Learned estimates of DFT results for materials that may not exist:

aluminum yttrium gallium oxide (Al3Y2Ga3O12) (Ia-3d, cubic) | ML-DFT-HSE06 | density ρ: 4.84 g/cm3
palladium bismuth selenide (Pd7Bi2Se2) (C2/m, monoclinic) | ML-DFT-r2SCAN | density ρ: 10.5 g/cm3
AgKRbPO4 (Pnma, orthorhombic) | ML-DFT-r2SCAN | density ρ: 4.04 g/cm3
silver tin phosphide (Ag2SnP2) (I-42d, tetragonal) | ML-DFT-r2SCAN | density ρ: 6.03 g/cm3
Nb3ZrLaPb3O14 (P1, triclinic) | ML-DFT-r2SCAN | density ρ: 7.31 g/cm3
intermetallic CaLa3Pd4 (R-3m, rhombohedral) | ML-DFT-r2SCAN | density ρ: 7.53 g/cm3
lithium lanthanum nickel germanide (LiLaNiGe) (P-3, trigonal) | ML-DFT-r2SCAN | density ρ: 5.94 g/cm3
ZrPt5Al (P4/mmm) | ML-DFT-r2SCAN | density ρ: 16.0 g/cm3